Task: estimate the ML-r²SCAN result for a neutral Al vacancy in ScMo2Al4 in I4/mmm (Al-rich).
Answer: defect formation enthalpy ΔH_f 2.7 eV

Q: What does ML-r²SCAN give for a neutral Zn vacancy in Nb2Ru3Zn in P4/mmm, No. 123 (zinc-rich environment)?
A: The defect formation enthalpy ΔH_f is 1.9 eV.

Q: What does ML-r²SCAN give for a neutral O vacancy in Cs4MoO5 in I4, No. 79 (oxygen-rich environment)?
A: The defect formation enthalpy ΔH_f is 4.0 eV.

Q: What does ML-r2SCAN+rVV10 give for a neutral Se vacancy in LiMnSe2 in Pbcn (Se-rich)?
A: The defect formation enthalpy ΔH_f is 1.3 eV.

Task: estimate the ML-r²SCAN result for a neutral N vacancy in AuSiNS in Pca21, No. 29 (nitrogen-rich environment).
Answer: defect formation enthalpy ΔH_f 4.3 eV

Q: What does ML-r²SCAN give for a neutral N vacancy in Sc6SnPd3N2 in P21, No. 4 (nitrogen-rich environment)?
A: The defect formation enthalpy ΔH_f is 4.2 eV.

Q: What does ML-r²SCAN give for a neutral O vacancy in WO3 in P21/c (O-rich)?
A: The defect formation enthalpy ΔH_f is 3.8 eV.

Task: estimate the ML-r²SCAN result for a neutral O vacancy in Ba15Ru3O19 in Pmmm, No. 47 (oxygen-rich environment).
Answer: defect formation enthalpy ΔH_f 4.2 eV

Q: What does ML-r2SCAN+rVV10 give for a neutral S vacancy in Hg4Te3S in R3m (S-rich)?
A: The defect formation enthalpy ΔH_f is 1.2 eV.

Task: estimate the ML-r²SCAN result for a neutral Rh vacancy in Mg4TaRh5 in P4/mmm, No. 123 (rhodium-rich environment).
Answer: defect formation enthalpy ΔH_f 1.7 eV

Task: estimate the ML-r2SCAN+rVV10 result for a neutral Bi vacancy in Bi2MgS4 in C2/m, No. 12 (bismuth-rich environment).
Answer: defect formation enthalpy ΔH_f 3.3 eV

Task: estimate the ML-r²SCAN result for a neutral Hg vacancy in Na2HgSiSe4 in Pmn21, No. 31 (mercury-rich environment).
Answer: defect formation enthalpy ΔH_f 2.0 eV

Task: estimate the ML-r2SCANh result for a neutral O vacancy in SrCaSn2O6 in Pmc21, No. 26 (oxygen-rich environment).
Answer: defect formation enthalpy ΔH_f 4.8 eV

Task: estimate the ML-r²SCAN result for a neutral Ni vacancy in Ni2GeSi in P21/m, No. 11 (nickel-rich environment).
Answer: defect formation enthalpy ΔH_f 1.6 eV

Q: What does ML-r2SCAN+rVV10 give for a neutral Rb vacancy in Rb2Se in Fm-3m (Rb-rich)?
A: The defect formation enthalpy ΔH_f is 2.9 eV.

Q: What does ML-r2SCAN+rVV10 give for a neutral Bi vacancy in Ba8Bi5At in I-4, No. 82 (bismuth-rich environment)?
A: The defect formation enthalpy ΔH_f is 3.1 eV.